B2O10Rb2Si3 (Fdd2) | ML-HSE06 | predicted band gap: 7.14 eV
FeO4Sc (I4_1/amd), V_Fe[0], Fe-rich growth conditions | ML-r2SCAN | defect formation energy: 7.10 eV
Ga2O6Sr3 (I4/mmm), Ru_Ga | ML-DD-RSH-CAM (remark: further charges may be stable) | transition level above valence band (+1/0): 2.68 eV
trigonal MgBe2N2(0001) grown on rhombohedral Al2O3(01-12) | ML-r2SCAN+rVV10 with HSE06 band edges | valence offset (film less substrate): 2.43 eV